Machine-learning estimates, not calculations

With ML-estimated HSE06, we obtain for substitutional O on the Te sublattice diffusing with a Te vacancy in the 0 charge state in ZnTe (zinc-blende) an activation energy for migration of 2.16 eV.

With ML-predicted HSE06, we obtain for the Cr_i defect paired with the Cr_i defect at nearest-neighbour distance in ferroelectric orthorhombic HfO2 a binding energy for all-neutral constituents of 0.79 eV.